Estimates from a network trained on simulations for possibly hypothetical materials (not simulated directly)

ML-HSE06 with spin–orbit coupling run on junction between GaSb and Zn0.125Mg0.875S0.75Te0.25 on a (001) InAs substrate (remark: this method failed a lab check) finished: VBO (GaSb − Zn0.125Mg0.875S0.75Te0.25) = 1.74 eV
ML-HSE06 with spin–orbit coupling run on junction between In0.1875Ga0.8125As0.75P0.25 and InxAl1−xAs (x = 0.3125) on a (001) AlAs0.6875P0.3125 substrate (remark: this method failed a lab check) finished: VBO (In0.1875Ga0.8125As0.75P0.25 − In0.3125Al0.6875As) = 0.18 eV
ML-HSE06 with spin–orbit coupling run on junction between InxAl1−xP (x = 0.125) and GaAs1−xPx (x = 0.75) on a (001) AlP substrate (remark: this method failed a lab check) finished: VBO (In0.125Al0.875P − GaAs0.25P0.75) = -0.64 eV
ML-HSE06 with spin–orbit coupling run on junction between In0.1875Ga0.8125As0.3125P0.6875 and InxGa1−xP (x = 0.1875) on a (001) GaP substrate (remark: this method failed a lab check) finished: VBO (In0.1875Ga0.8125As0.3125P0.6875 − In0.1875Ga0.8125P) = 0.26 eV